Estimates for ideal, clean interfaces

Crystal	Functional	Remark	Result
bcc Li(111) on a fcc Al(100) substrate	ML-predicted r2SCAN+rVV10	-	ideal work of separation (W_sep) 1.76 J m⁻²
Si-terminated V₃Si(111) (A15 structure) with an Al(001) overlayer	ML-predicted r2SCAN+rVV10	this method has passed no lab check, and failed one on pairs that react	separation work 3.15 J m⁻²
tetragonal AlGaAs₂(100) [zincblende (110)] on an orthorhombic Ba₂ZnAs₂(010) substrate	ML-predicted r2SCAN+rVV10	-	ideal work of separation (W_sep) 0.61 J m⁻²
orthorhombic Ta₃N₅(001) on a tetragonal Ba₃SiO₅(110) substrate	ML-predicted r2SCAN+rVV10	-	ideal work of separation (W_sep) 2.21 J m⁻²
fcc Pt(111) on a rhombohedral SbI₃(0001) substrate	ML-predicted r2SCAN+rVV10	this method failed a lab check: work of separation	ideal work of separation (W_sep) 0.83 J m⁻²
kesterite Cu₂ZnSnS₄(001) on an orthorhombic K₂Se₃(010) substrate	ML-predicted r2SCAN+rVV10	-	ideal work of separation (W_sep) 1.09 J m⁻²
hexagonal Mg(0001) on a hexagonal ZnO(0001)A substrate	ML-predicted r2SCAN+rVV10	this method failed a lab check: work of separation	ideal work of separation (W_sep) 3.08 J m⁻²
hexagonal Ta₂GaC(0001) on a fcc Au(110) substrate	ML-predicted r2SCAN+rVV10	-	ideal work of separation (W_sep) 4.03 J m⁻²
rhombohedral Sb(0001) on a hexagonal VP(10-10) substrate	ML-predicted r2SCAN+rVV10	-	ideal work of separation (W_sep) 0.67 J m⁻²
TiAl-terminated Ti₃AlN(001) (antiperovskite structure) with a TiAl(101) overlayer	ML-predicted r2SCAN+rVV10	this method has passed no lab check, and failed one on pairs that react	separation work 3.1 J m⁻²
cubic Ti₂C(100) on a L12 NbIr₃(100) substrate	ML-predicted r2SCAN+rVV10	-	ideal work of separation (W_sep) 4.83 J m⁻²
tetragonal PdHg(101) on a tetragonal Ba₂OTe(001) substrate	ML-predicted r2SCAN+rVV10	this method failed a lab check: work of separation	ideal work of separation (W_sep) 0.73 J m⁻²
tetragonal TiGa₃(101) on a cubic Rb₂PbCl₆(111) substrate	ML-predicted r2SCAN+rVV10	this method failed a lab check: work of separation	ideal work of separation (W_sep) 1.97 J m⁻²
cubic CdS(100) on a cubic SrO(100) substrate	ML-predicted r2SCAN+rVV10	-	ideal work of separation (W_sep) 0.83 J m⁻²
cubic CoCr₂O₄(111) on an α-CdP₂(110) substrate	ML-predicted r2SCAN+rVV10	-	ideal work of separation (W_sep) 0.99 J m⁻²
NiAl(110) on CaCO3(10−14) (calcite structure)	ML-predicted r2SCAN+rVV10	this method failed a lab check: a work of adhesion's change between two substrates	separation work 0.64 J m⁻²
rock-salt ThP(100) on a monoclinic CuAl(11-2) substrate	ML-predicted r2SCAN+rVV10	-	ideal work of separation (W_sep) 1.77 J m⁻²
tetragonal MoSi₂(001) on a cubic TmAu(110) substrate	ML-predicted r2SCAN+rVV10	-	ideal work of separation (W_sep) 3.02 J m⁻²
orthorhombic ZrSi(001) on a cubic PrB₆(111) substrate	ML-predicted r2SCAN+rVV10	-	ideal work of separation (W_sep) 1.99 J m⁻²
tetragonal TiAl₃(001) on a rhombohedral TiNb₃O₆(10-11) substrate	ML-predicted r2SCAN+rVV10	this method failed a lab check: work of separation	ideal work of separation (W_sep) 1.93 J m⁻²
cubic TmAu(111) on a tetragonal ZrSiS(001) substrate	ML-predicted r2SCAN+rVV10	-	ideal work of separation (W_sep) 1.62 J m⁻²
P63/mmc Zr2InN(0001) on R-3 MnTiO3(0001)	ML-predicted r2SCAN+rVV10	this method failed a lab check: work of separation	ideal work of separation (W_sep) 2.86 J m⁻²
tetragonal VNi₃(001) on a tetragonal Mo₃B₂(100) substrate	ML-predicted r2SCAN+rVV10	-	ideal work of separation (W_sep) 5.47 J m⁻²
orthorhombic BaZnOS(001) on an orthorhombic La₃TaO₇(110) substrate	ML-predicted r2SCAN+rVV10	-	ideal work of separation (W_sep) 0.74 J m⁻²
Sr-terminated SrMoO₃(001) (cubic perovskite structure) with a TiAl(101) overlayer	ML-predicted r2SCAN+rVV10	this method has passed no lab check, and failed one on pairs that react	separation work 1.26 J m⁻²
cubic ScSe(100) on a hexagonal ZnO(11-20) substrate	ML-predicted r2SCAN+rVV10	this method failed a lab check: work of separation	ideal work of separation (W_sep) 1.89 J m⁻²
tetragonal Sn(100) on a hexagonal Pt₂B(0001) substrate	ML-predicted r2SCAN+rVV10	-	ideal work of separation (W_sep) 2.71 J m⁻²
hexagonal TaS₂(0001) on a cubic Rb₂PtCl₆(111) substrate	ML-predicted r2SCAN+rVV10	this method failed a lab check: work of separation	ideal work of separation (W_sep) 0.28 J m⁻²
Fm-3m CoO(100) on Pnnm OsP2(101)	ML-predicted r2SCAN+rVV10	-	ideal work of separation (W_sep) 1.27 J m⁻²
cubic Sc₃InN(110) on a trigonal Mg₃Nb₆O₁₁(11-20) substrate	ML-predicted r2SCAN+rVV10	this method failed a lab check: work of separation	ideal work of separation (W_sep) 2.78 J m⁻²
tetragonal NbPd₃(001) on an orthorhombic YGe₃(010) substrate	ML-predicted r2SCAN+rVV10	-	ideal work of separation (W_sep) 4.83 J m⁻²
Li(110) on Si-ended CoSi(111) (FeSi structure)	ML-predicted r2SCAN+rVV10	this method has passed no lab check, and failed one on pairs that react	separation work 2.6 J m⁻²